Machine-learning estimates, not calculations

c-Si, nearest-neighbor pair of a vacancy on the Si site and Ge on the Si site / surrogate HSE06 / binding energy with pair and constituents neutral 0.43 eV
β-Ga2O3, first-neighbour pair formed by one Zr atom in place of a host Ga atom and a single F atom replacing O / ML-predicted HSE06 / neutral complex dissociation energy -0.62 eV
wurtzite AlN, C_i interstitial paired with a Mn interstitial / ML-predicted HSE06 / binding energy, neutral complex from neutral partners 2.28 eV
sinoite (Si2N2O), Te substituting for O immediately neighbouring Si on the O sublattice / ML-HSE06 / complex binding energy for total charge -1 0.83 eV
3C-GaP, beryllium interstitial next to an extra, interstitial oxygen atom / ML-predicted HSE06 / binding energy (positive if they attract) (Fermi level at mid-gap) 0.49 eV
hexagonal GaN, interstitial Cu and interstitial Mn side by side / ML-HSE06 / defect-pair binding energy for Cu_i(-1) + Mn_i(0) → Cu_i–Mn_i(-1) 0.87 eV
C (Fd-3m), Ga_C-N_i complex / estimated HSE06 / binding energy (positive if they attract) (Ga_C(0) + N_i(+1) → Ga_C–N_i(+1)) 2.06 eV
α-Al2O3, Re_Al-Zr_Al pair / ML-HSE06 / binding energy (attraction positive) for Re_Al(+4) + Zr_Al(+1) → Re_Al–Zr_Al(+5) -1.84 eV